Surrogate-model predictions for known or invented materials

Cs2ZnPd2O6 in No. 12
functional: ML-DFT-r2SCAN
effective mass of electrons: 2.0 mₑ

In2Al3F8 in No. 2
functional: ML-r2SCAN+U+rVV10
effective mass of electrons: 0.8 mₑ

Ca16Hg8Sb8AsP7 in No. 2
functional: ML-r2SCAN+rVV10
effective mass of electrons: 0.3 mₑ

NaUSbO6 in No. 74
functional: ML-DFT-r2SCAN
effective mass of electrons: 22 mₑ

C8H18O12U in No. 2
functional: ML-r2SCAN+rVV10
effective mass of electrons: 48 mₑ

Cu2InAlO4 in No. 164
functional: ML-DFT-r2SCAN
effective mass of electrons: 0.6 mₑ

YGaMoO6 in No. 19
functional: ML-DFT-r2SCAN
effective mass of electrons: 3 mₑ

Sr2SiSnAs4 in No. 148
functional: ML-r2SCAN+rVV10
effective mass of electrons: 0.6 mₑ

K2NaGa(LaO2)6 in No. 202
functional: ML-r2SCAN+U
effective mass of electrons: 0.6 mₑ

FrTcF6 in R32
functional: ML-DFT-r2SCAN
effective mass of electrons: 21 mₑ

KRbInClF11 in No. 2
functional: ML-DFT-r2SCAN
effective mass of electrons: 24 mₑ

KHg5Cl11 in C2/m
functional: ML-r2SCAN+rVV10
effective mass of electrons: 0.5 mₑ